Surrogate-model predictions

* ordered Hf0.5Zr0.5O2 (space group Pc), aluminum-beryllium pair (Al_{Hf}–Be_{Zr}), ordered alloy phase: ML-estimated DFT-HSE06 binding energy (positive if they attract) (Al_Hf(0) + Be_Zr(+1) → Al_Hf–Be_Zr(+1)) 1.28 eV
* HfSiO4 (space group I41/amd), Ga on Si's site next to Zr on Si's site: surrogate DFT-HSE06 binding energy (positive if they attract) (between neutral defects) 0.15 eV
* baddeleyite-type hafnium oxide, tellurium-lithium pair (Te_{O}–Li_{i}): ML-DFT-HSE06 binding energy (positive if they attract) (between neutral defects) 0.46 eV
* 4H-silicon carbide, gold-scandium pair (Au_{Si}–Sc_{Si}): surrogate DFT-HSE06 binding energy (positive if they attract) (Au_Si(+1) + Sc_Si(0) → Au_Si–Sc_Si(+1)) 0.39 eV
* wurtzite ZnO (space group P63mc), Hf on Zn's site next to N on O's site: estimated DFT-HSE06 binding energy (positive if they attract) (between neutral defects) 2.59 eV
* cubic diamond (carbon), molybdenum-scandium pair (Mo_{C}–Sc_{C}): ML-predicted DFT-HSE06 binding energy (positive if they attract) (Mo_C(+2) + Sc_C(0) → Mo_C–Sc_C(+2)) 2.75 eV
* zircon-type ZrSiO4, niobium-chromium pair (Nb_{Si}–Cr_{i}): estimated DFT-HSE06 binding energy (positive if they attract) (Nb_Si(+1) + Cr_i(+2) → Nb_Si–Cr_i(+3)) -0.44 eV
* diamond cubic Si (space group Fd-3m), interstitial Mn next to interstitial Ni: estimated DFT-HSE06 binding energy (positive if they attract) (Fermi level at mid-gap) 0.32 eV
* α-tin monoxide, chlorine-iron pair (Cl_{O}–Fe_{i}): estimated DFT-HSE06 binding energy (positive if they attract) (Cl_O(+1) + Fe_i(+2) → Cl_O–Fe_i(+3)) -0.5 eV
* monoclinic zirconia (space group P21/c), calcium-chlorine pair (Ca_{Zr}–Cl_{i}): surrogate DFT-HSE06 binding energy (positive if they attract) (Fermi level at the host's own trapped hole's level) 0.73 eV
* β-gallium oxide (space group C2/m), molybdenum-molybdenum pair (Mo_{Ga}–Mo_{Ga}): ML-DFT-HSE06 binding energy (positive if they attract) (Mo_Ga(+1) + Mo_Ga(+1) → Mo_Ga–Mo_Ga(+2)) -0.3 eV
* beta-silicon nitride, carbon-phosphorus pair (C_{N}–P_{N}): estimated DFT-HSE06 binding energy (positive if they attract) (between neutral defects) 0.4 eV
* 2H-WSe2 (space group P63/mmc), Cd on W's site next to Sn on W's site: ML-predicted DFT-HSE06 binding energy (positive if they attract) (Cd_W(0) + Sn_W(-1) → Cd_W–Sn_W(-1)) 0.43 eV
* zinc-blende Si0.5Ge0.5 (space group F-43m), palladium-silicon pair (Pd_{Si}–Si_{i}), ordered alloy phase: ML-DFT-HSE06 binding energy (positive if they attract) (Fermi level at the valence band's top) 0.76 eV
* rutile tin dioxide, iron-vacancy pair (Fe_{Sn}–V_{Sn}): surrogate DFT-HSE06 binding energy (positive if they attract) (Fe_Sn(0) + v_Sn(-3) → Fe_Sn–v_Sn(-3)) 0.97 eV
* zinc selenide, manganese-vacancy pair (Mn_{Zn}–V_{Zn}): estimated DFT-HSE06 binding energy (positive if they attract) (Mn_Zn(0) + v_Zn(-1) → Mn_Zn–v_Zn(-1)) 0.55 eV
* rutile GeO2 (space group P42/mnm), Lu on Ge's site next to Zr on Ge's site: ML-estimated DFT-HSE06 binding energy (positive if they attract) (Fermi level at the conduction band's bottom) 0.07 eV
* h-boron nitride (space group P63/mmc), aluminum-iodine pair (Al_{B}–I_{N}): ML-estimated DFT-HSE06 binding energy (positive if they attract) (Fermi level at the valence band's top) 0.82 eV
* IGZO (space group P2/m), aluminum-phosphorus pair (Al_{Zn}–P_{In}), ordered alloy phase: surrogate DFT-HSE06 binding energy (positive if they attract) (Fermi level at the conduction band's bottom) 0.16 eV
* CuAu-I ordered In0.5Ga0.5As (space group P-4m2), scandium-nickel pair (Sc_{Ga}–Ni_{i}), ordered alloy phase: estimated DFT-HSE06 binding energy (positive if they attract) (Sc_Ga(0) + Ni_i(+1) → Sc_Ga–Ni_i(+1)) 0.16 eV
* hexagonal lanthanum oxide (space group P-3m1), magnesium-titanium pair (Mg_{La}–Ti_{La}): surrogate DFT-HSE06 binding energy (positive if they attract) (between neutral defects) 3.4 eV
* gallium arsenide, silicon-zirconium pair (Si_{Ga}–Zr_{Ga}): ML-estimated DFT-HSE06 binding energy (positive if they attract) (Si_Ga(+1) + Zr_Ga(+1) → Si_Ga–Zr_Ga(+2)) -0.26 eV
* bixbyite scandium oxide, iron-silicon pair (Fe_{Sc}–Si_{Sc}): surrogate DFT-HSE06 binding energy (positive if they attract) (Fe_Sc(-1) + Si_Sc(-1) → Fe_Sc–Si_Sc(-2)) 0.25 eV
* anatase (titanium dioxide), strontium-iron pair (Sr_{Ti}–Fe_{i}): estimated DFT-HSE06 binding energy (positive if they attract) (between neutral defects) 3.81 eV